Estimates for ideal, clean interfaces

When hexagonal Ru (10-11) on top of orthorhombic ScGe2 (010) is calculated with estimated r2SCAN+rVV10, the work of separation (WoS) is 4.47 J/m^2.

We ran estimated r2SCAN+rVV10 on P4/nmm WO3(001) on Fm-3m NaF(100) and found that its work of separation (WoS) is 0.17 J/m^2.